Machine-learning estimates, not calculations

{"formula": "film of cubic ScPt3(111) on tetragonal MoO2(100)", "xc": "estimated r2SCAN+rVV10", "interface separation energy [J m⁻²]": 2.11}
{"formula": "Pm-3m YbIn(111) on Fd-3m LuIr2(111)", "xc": "estimated r2SCAN+rVV10", "interface separation energy [J m⁻²]": 3.35}